Surrogate-model predictions for possibly hypothetical materials (not first-principles results)

Zn2Ga5Sn in Immm | ML-DFT-r2SCAN | estimated band gap 0.00 eV